formula & symmetry & theory & Debye temperature [K] \\
\hline
Ir$_{2}$B & Pnnm, No. 58 & ML-r²SCAN & 326 \\
Gd$_{2}$Fe$_{2}$Si$_{2}$C & Amm2, No. 38 & ML-r²SCAN & 414 \\
Li2CuBi & F-43m & ML-r²SCAN & 245 \\
Zr$_{19}$Ru$_{3}$CO$_{7}$ & C2/m, No. 12 & ML-r2SCAN+U & 441 \\
CsRbTlBi & Immm, No. 71 & ML-r2SCAN+rVV10 & 106 \\
Gd$_{3}$SbO$_{7}$ & Cmcm, No. 63 & ML-r²SCAN & 472 \\
ScZrPt2Si2C & Cm & ML-r²SCAN & 394 \\
Ti2Nb4Ga3C3 & C2/c & ML-r²SCAN & 551 \\
MnCuSe$_{3}$ & P2$_{1}$/m, No. 11 & ML-r²SCAN & 219 \\
La$_{14}$Mg$_{3}$Sc$_{15}$Re$_{3}$Ag & Amm2, No. 38 & ML-r²SCAN & 212 \\
Y$_{2}$Sn$_{3}$Po$_{5}$ & P-62c, No. 190 & ML-r²SCAN & 165 \\
Hf$_{4}$NiPd$_{3}$ & R3m, No. 160 & ML-r²SCAN & 218 \\
V3Co2 & Pnma & ML-r2SCAN+rVV10 & 514 \\
Y$_{6}$P$_{2}$Te$_{3}$S & C2/m, No. 12 & ML-r²SCAN & 337 \\
LaCu$_{4}$Si$_{3}$ & P4/mmm, No. 123 & ML-r²SCAN & 411 \\
Ba$_{4}$V$_{11}$Ni$_{7}$O$_{38}$ & R-3, No. 148 & ML-r2SCAN+U & 446 \\
C$_{8}$H$_{14}$N$_{4}$O$_{4}$S$_{2}$Be & C2/c, No. 15 & ML-r2SCAN+rVV10 & 344 \\
BaYAg$_{2}$B$_{3}$S$_{8}$ & P-3m1, No. 164 & ML-r²SCAN & 223 \\
Ru2SnGa3 & P4/mmm & ML-r²SCAN & 313 \\
Mg$_{2}$SeO$_{3}$ & P-3m1, No. 164 & ML-r2SCAN+U & 557 \\
Bi2Si2O7 & P1 & ML-r²SCAN & 339 \\
Sc$_{5}$Co$_{2}$Cu & I4/mcm, No. 140 & ML-r²SCAN & 241 \\
Pd$_{2}$SiAl$_{3}$Sn$_{4}$ & P-4m2, No. 115 & ML-r²SCAN & 208 \\
Cr2Pt6C & Fm-3m & ML-r²SCAN & 260 \\
Fe$_{2}$PtP$_{2}$ & P6$_{3}$/mmc, No. 194 & ML-r2SCAN+rVV10 & 346 \\
ZrSc$_{3}$In$_{2}$Ru$_{3}$Rh$_{2}$ & P1, No. 1 & ML-r²SCAN & 370 \\
Co$_{3}$NiSe$_{4}$ & P-43m, No. 215 & ML-r²SCAN & 257 \\
Hf$_{4}$Al$_{2}$Zn$_{2}$Pd$_{9}$Se & C2, No. 5 & ML-r²SCAN & 256 \\
Sn$_{6}$ZnP$_{2}$Te$_{3}$ & C2/m, No. 12 & ML-r2SCAN+rVV10 & 227 \\
Sc3Ru4Sn & R-3m & ML-r²SCAN & 390 \\
CuCrZrSe4 & Imma & ML-r²SCAN & 279 \\
Ti$_{3}$Ru$_{2}$Zn & P4/mmm, No. 123 & ML-r²SCAN & 482 \\